formula  space group  case  method  isotopically pure lattice thermal conductivity [W/(m K)]
Ba₂SiS₄ (barium orthothiosilicate)  Pnma, #62  at 300 K  ML-r2SCAN+rVV10  0.6